{"formula": "GeSi₂O₆", "sg": "C2/c, monoclinic", "case": "(111) surface", "xc": "ML-r2SCAN+rVV10", "E_vac − E_VBM [eV]": 8.1}
{"formula": "Zr₃Ga₆Co₅Ir₃Pd₃", "sg": "Imma, orthorhombic", "xc": "ML-DFT-r2SCAN", "bare plasma frequency ω_pl [eV]": 2.3}
{"formula": "bismuth selenide (0001)/boron arsenate (100) interface", "xc": "ML-r2SCAN+rVV10", "remark": "this method failed a lab check", "interface separation energy [J m-2]": 0.1}
{"formula": "Hg₅Zn₇S₁₂", "sg": "P1̄, triclinic", "case": "(010) surface, from the bulk band edges", "xc": "ML-DFT-HSE06", "E_vac − E_VBM [eV]": 6.4}